Surrogate-model predictions

{"formula": "Fm-3m TaN(100) on Immm Ti3B4(001)", "xc": "ML-predicted r2SCAN+rVV10", "separation work [J m-2]": 5.27}
{"formula": "Be(0001) on Al-ended LiAlO2(101) (γ-LiAlO2 structure)", "xc": "ML-predicted r2SCAN+rVV10", "remark": "this method failed a lab check: a work of adhesion's change between two substrates", "ideal work of separation (W_sep) [J m-2]": 1.12}
{"formula": "FePt (101)/CoSn (0001) stack", "xc": "ML-predicted r2SCAN+rVV10", "separation work [J m-2]": 4.25}
{"formula": "Au (100)/Mo2N (100) stack", "xc": "ML-predicted r2SCAN+rVV10", "separation work [J m-2]": 3.07}